A machine-learned model estimated all of the following values to approximate the stated functional; they are not calculations or measurements. Some random noise has been added.

Density functional theory with ML-estimated hybrid DFT (HSE06) puts the binding energy for neutral defects (> 0 is attractive) for N incorporated on the Sb sublattice adjacent to Te incorporated on the Sb sublattice in GaSb-I at 0.72 eV.
For interstitial vanadium complexed with phosphorus at the silicon position in Si<sub>2</sub>N<sub>2</sub>O (disilicon dinitride oxide) (#36), the E<sub>bind</sub> (positive means attraction) for neutral defects expected from ML-estimated hybrid DFT (HSE06) is 1.49 eV.
Next is a Bi-on-O substitution paired with a P-on-Hf substitution in ferroelectric orthorhombic hafnium oxide, where ML-estimated hybrid DFT (HSE06) puts the binding energy of the complex (neutral defects, positive if bound) at 6.3 eV.
As for a defect pair of As on the N site and a Pd interstitial defect in wurtzite AlN, the binding energy (positive if they attract) (between neutral defects) with ML-estimated hybrid DFT (HSE06) comes out at 1.08 eV.
Note that the ML-estimated hybrid DFT (HSE06) complex binding energy (sum of the two neutral formation energies minus that of the neutral pair) for the nitrogen-on-Se substitution and a single magnesium atom replacing W side by side in 1L WSe<sub>2</sub> is about 1.0 eV.
The short answer is that the ML-estimated hybrid DFT (HSE06) binding energy (positive if they attract) (between neutral defects) for Cr on Ga's site next to interstitial Ru in CuAu-I ordered InGaAs2 (P-4m2, an ordered alloy) is about 1.30 eV.
For reference, the ML-estimated hybrid DFT (HSE06) E_bind for neutral pair from neutral constituents (positive = bound) for a vacancy of O next to Si on O's site in rutile GeO2 (P42/mnm) is 1.2 eV.
For a single titanium adatom as a nearest neighbour of the Bi_S substitutional defect in 1L WS<sub>2</sub>, the neutral-pair binding energy expected from ML-estimated hybrid DFT (HSE06) is 1.55 eV.
Checked the ML-estimated hybrid DFT (HSE06) binding energy E_b (neutral defects, positive = bound) for interstitial N next to interstitial Zr in zinc-blende CdTe (F-43m) and got 4.10 eV.
If ML-estimated hybrid DFT (HSE06) is used for a Zn vacancy next to Ca incorporated on the Ga sublattice in InGaZnO4 (P2/m, no. 10, atomically ordered alloy), the resulting binding energy of the complex (isolated defects minus complex) for neutral defects is about -0.20 eV.
For a C–C defect pair (Cᵢ–C(Sb)) in zinc-blende gallium antimonide (F4̄3m), the E_bind for neutral pair from neutral constituents (> 0 is attractive) expected from ML-estimated hybrid DFT (HSE06) is 2.9 eV.
ML-estimated hybrid DFT (HSE06) puts the E_bind for neutral pair from neutral constituents (positive means attraction) for P on O's site next to interstitial Mn in monoclinic HfO2 (P21/c) at about 3.4 eV.
For the pairing energy (positive means attraction) for neutral pair from neutral constituents of the Fe–Mo complex (Fe_Zr–Mo_Zr) in zircon (ZrSiO₄), ML-estimated hybrid DFT (HSE06) yields about 2.1 eV.
Entry for a B substitutional on Ti paired with a Mg substitutional on Ti in anatase titanium dioxide: ML-estimated hybrid DFT (HSE06) E$_b$ (positive = bound) for neutral pair from neutral constituents = about 0.4 eV.
The predicted binding energy Eb (> 0 is attractive) for neutral pair from neutral constituents for the O_i–S_i complex in 3C-CSi, using ML-estimated hybrid DFT (HSE06), is 1.6 eV.
